Estimated by a model fitted to DFT

Compound & System & Functional & Migration barrier [eV] \\
\hline
rhombohedral lanthanum aluminum oxide & interstitial Sb diffusion, q = +1 & ML-predicted DFT (r2SCAN) & 1.13 \\